Properties predicted by machine learning (not first-principles results)

At the ML-r²SCAN+rVV10 with HSE06 band edges level, a Sb self-interstitial in ScAl3Sb4 [P-43m, cubic] (remark: further charges may be stable) shows an ε(0/-1) − Ev of 0.98 eV.

At the ML-r²SCAN with HSE06 band edges level, substitutional Li on the Zn site in zinkosite (ZnSO4) (remark: further charges may be stable) shows an ε(0/-1) − Ev of 1.33 eV.

According to ML-hybrid DFT (HSE06), substitutional N on the O site in SiO2 [Pa-3, cubic] (remark: further charges may be stable) has an ε(0/-1) − Ev of 2.62 eV.

According to ML-DD-RSH-CAM, a vacancy on the F sublattice in BaPbF4 [P4/nmm, tetragonal] (remark: further charges may be stable) has an ε(0/-1) − Ev of 6.61 eV.